Cu₈GeP₄ [No. 227] by ML-r2SCAN meta-GGA -> density 6.27 g/cm³